Estimated by a model fitted to DFT

- F-43m AlAs(100) on P21/c NdS2(100): ML-r²SCAN+rVV10 work of separation 1.2 J/m²